Estimated by a model fitted to DFT

At the surrogate r²SCAN+rVV10 level, Pnma Ni2Si(100) on Pnma SrZnO2(100) (remark: this method failed a lab check: work of separation) shows a work of separation of 1.49 J/m².